According to ML-r2SCAN with hybrid band edges, amorphous Hf0.6La0.4O1.54N0.17 on Si (remark: a learned potential made the glass; this method failed a lab check) has a CBO (insulator relative to the semiconductor) of 1.59 eV.

At the ML-r2SCAN with hybrid band edges level, a-Ca0.6Ga0.4O1.2N0.13 in contact with 4H-SiC (remark: a learned potential made the glass; this method failed a lab check) shows a CBO (insulator relative to the semiconductor) of -0.61 eV.

At the ML-r2SCAN with hybrid band edges level, a-Nb0.6La0.4O2.1 in contact with Si (remark: a learned potential made the glass; this method failed a lab check) shows a CBO (insulator relative to the semiconductor) of 0.80 eV.

At the ML-r2SCAN with hybrid band edges level, a-Ca0.9Hf0.1O1.1 in contact with 4H-SiC (remark: a learned potential made the glass; this method failed a lab check) shows a CBO (insulator relative to the semiconductor) of -0.56 eV.

According to ML-r2SCAN with hybrid band edges, a-AlGaO3 in contact with GaAs (remark: a learned potential made the glass; this method failed a lab check) has a CBO (insulator relative to the semiconductor) of 0.78 eV.

According to ML-r2SCAN with hybrid band edges, amorphous NbYO4 on SiGe3 (remark: a learned potential made the glass; this method failed a lab check) has a CBO (insulator relative to the semiconductor) of 1.34 eV.

At the ML-r2SCAN with hybrid band edges level, a-Zr0.9Si0.1O1.22N0.52 in contact with Ge (remark: a learned potential made the glass; this method failed a lab check) shows a CBO (insulator relative to the semiconductor) of 1.57 eV.

According to ML-r2SCAN with hybrid band edges, a-Ge2Ga2O5 in contact with Si (remark: a learned potential made the glass; this method failed a lab check) has a CBO (insulator relative to the semiconductor) of -0.14 eV.

At the ML-r2SCAN with hybrid band edges level, a-P0.6Al0.4O2.1 in contact with 4H-SiC (remark: a learned potential made the glass; this method failed a lab check) shows a CBO (insulator relative to the semiconductor) of 3.37 eV.

According to ML-r2SCAN with hybrid band edges, a-Y2O3 in contact with 1L-MoSe2 (remark: a learned potential made the glass; this method failed a lab check) has a CBO (insulator relative to the semiconductor) of 2.95 eV.

According to ML-r2SCAN with hybrid band edges, a-Lu2Zr2O7 in contact with 1L-MoS2 (remark: a learned potential made the glass; this method failed a lab check) has a CBO (insulator relative to the semiconductor) of 2.79 eV.

According to ML-r2SCAN with hybrid band edges, a-Sc0.6La0.4O1.5 in contact with GaAs (remark: a learned potential made the glass; this method failed a lab check) has a CBO (insulator relative to the semiconductor) of 2.02 eV.

At the ML-r2SCAN with hybrid band edges level, a-Zn0.8Sc0.2O1.1 in contact with 4H-SiC (remark: a learned potential made the glass; this method failed a lab check) shows a CBO (insulator relative to the semiconductor) of -1.41 eV.

According to ML-r2SCAN with hybrid band edges, amorphous Ti0.9Hf0.1O1.22N0.52 on GaN (remark: a learned potential made the glass; this method failed a lab check) has a CBO (insulator relative to the semiconductor) of 0.11 eV.

According to ML-r2SCAN with hybrid band edges, amorphous MgGeO3 on GaN (remark: a learned potential made the glass; this method failed a lab check) has a CBO (insulator relative to the semiconductor) of 1.21 eV.

At the ML-r2SCAN with hybrid band edges level, a-Sc0.9In0.1O1.5 in contact with GaN (remark: a learned potential made the glass; this method failed a lab check) shows a CBO (insulator relative to the semiconductor) of 1.20 eV.